Task: estimate the ML-r2SCAN, quasi-harmonic to first order result for NbTiC2 in No. 166.
Answer: mean linear thermal expansion coefficient at room temperature from r2SCAN 6.2 ppm/K

Q: What does ML-r2SCAN, quasi-harmonic to first order give for Bi2Sc4SO12 in No. 15?
A: The mean linear thermal expansion coefficient at room temperature from r2SCAN is 6.8 ppm/K.